Neural-network predictions for possibly hypothetical materials (not simulated directly)

At the ML-r²SCAN level, CsKPo2Rb2 (space group Pca21) (remark: without LO-TO splitting) shows a highest-frequency Γ mode without LO–TO splitting of 116 cm^-1.
At the ML-r²SCAN level, Al3GaO48Re12 (space group R3c) (remark: without LO-TO splitting) shows a highest-frequency Γ mode without LO–TO splitting of 1099 cm^-1.